Estimates for ideal, clean interfaces

ML-predicted r2SCAN+rVV10 predicts that trigonal CaSb2O6(10-11)/rhombohedral KErS2(0001) has a work of separation per unit area of 0.5 J/m2.